These calculated values have been blurred a little, so none is exact

| formula | symmetry | system | functional | remark | result |
|---|---|---|---|---|---|
| 3C-SiC | F-43m, no. 216 | B_C | approximate hybrid DFT (HSE06) | - | E(0/1-) - E_VBM 0.1 eV |
| As1 Ga1 | - | Si_Ga-Sn_Ga pair | approximate hybrid DFT (HSE06) | at or just beyond a band edge in HSE06 | E(2+/1+) - E_VBM 1.19 eV |
| Ga1 N1 | - | B_Ga-C_N pair | approximate hybrid DFT (HSE06) | - | E(0/1-) - E_VBM 0.61 eV |
| wurtzite BeO | - | Va_O-Va_O pair | approximate hybrid DFT (HSE06) | - | E(2+/1+) - E_VBM 4.1 eV |
| cubic In2O3 | - | N_O-H_i pair | approximate hybrid DFT (HSE06) | N_O–H_i(+4) may not be converged | E(4+/3+) - E_VBM 0.57 eV |
| monoclinic HfO2 | P21/c | Zr on Hf's site next to interstitial F | approximate hybrid DFT (HSE06) | the host may rearrange around Zr_Hf–F_i(0); Zr_Hf–F_i can rearrange into a lower defect | E(0/1-) - E_VBM 1.41 eV |
| zircon (ZrSiO4) | - | Va_O-Va_O pair | approximate hybrid DFT (HSE06) | - | E(2-/3-) - E_VBM 6.01 eV |
| α-Al2O3 | R-3c, no. 167 | N_O-N_O pair | approximate hybrid DFT (HSE06) | the host may rearrange around N_O–N_O(+3) | E(3+/2+) - E_VBM 0.56 eV |
| β-Ga2O3 | C2/m, no. 12 | F_O-Li_Ga pair | approximate hybrid DFT (HSE06) | - | E(2+/1+) - E_VBM 0.14 eV |
| hexagonal BN | - | N_B-Va_B pair | approximate hybrid DFT (HSE06) | - | E(0/1-) - E_VBM 3.54 eV |
| monoclinic ordered Hf0.5Zr0.5O2 | Pc, no. 7 | Y_Hf-Va_O pair, ordered alloy | approximate hybrid DFT (HSE06) | - | E(1-/3-) - E_VBM 5.19 eV |
| rhombohedral LaAlO3 | - | Mg_Al | approximate hybrid DFT (HSE06) | - | E(1+/0) - E_VBM -0.03 eV |
| monoclinic ZrO2 | - | Nb_Zr-Si_Zr pair | approximate hybrid DFT (HSE06) | - | E(2+/1+) - E_VBM 1.16 eV |
| cubic Y2O3 | Ia-3 | N on O's site next to a vacancy of Y | approximate hybrid DFT (HSE06) | - | E(4+/2+) - E_VBM 1.11 eV |
| rutile GeO2 | - | Al_Ge-N_O pair | approximate hybrid DFT (HSE06) | Al_Ge–N_O(+4) may not be converged; Al_Ge–N_O(+3) has rearranged away from the named sites | E(4+/3+) - E_VBM 0.66 eV |
| α-quartz SiO2 | P3221 | F on O's site next to a vacancy of Si | approximate hybrid DFT (HSE06) | - | E(1+/0) - E_VBM 2.63 eV |